# Neural-network predictions for possibly hypothetical materials (not calculations)

According to ML-r²SCAN shifted to the HSE06 gap, Sr4As3F17 (space group No. 1) has a direct absorption onset at α = 10 μm⁻¹ of 7.02 eV. At the ML-r²SCAN+U shifted to the HSE06 gap level, MnHAsO3 (space group No. 14) shows a direct absorption onset at α = 10 μm⁻¹ of 5.30 eV. According to ML-r²SCAN+rVV10 shifted to the HSE06 gap, KSr2AcSe4 (space group No. 10) has a direct absorption onset at α = 10 μm⁻¹ of 3.67 eV. According to ML-r²SCAN+U shifted to the HSE06 gap, Sr7CuW2O17 (space group No. 1) has a direct absorption onset at α = 10 μm⁻¹ of 2.10 eV. At the ML-r²SCAN shifted to the HSE06 gap level, KRbAu2Br8O24 (space group No. 147) shows a direct absorption onset at α = 10 μm⁻¹ of 4.02 eV. At the ML-r²SCAN+rVV10 shifted to the HSE06 gap level, PScBr6 (space group No. 5) shows a direct absorption onset at α = 10 μm⁻¹ of 3.64 eV. At the ML-r²SCAN+rVV10 shifted to the HSE06 gap level, NaRb3Zr2S6 (space group No. 12) shows a direct absorption onset at α = 10 μm⁻¹ of 3.23 eV. According to ML-r²SCAN+rVV10 shifted to the HSE06 gap, BSF (space group No. 6) has a direct absorption onset at α = 10 μm⁻¹ of 5.44 eV.